Estimated by a model fitted to DFT

compound & symmetry & case & method & result \\
\hline
polar orthorhombic HfO2 & - & Cd on Hf's site next to Y on Hf's site & estimated HSE06 & binding energy associated with Cd_Hf(0) + Y_Hf(0) → Cd_Hf–Y_Hf(0) 0.72 eV \\
4H-SiC & P63mc & B on the C site next to a Cu interstitial & surrogate HSE06 & binding energy (Fermi level at the conduction band's bottom) 0.26 eV \\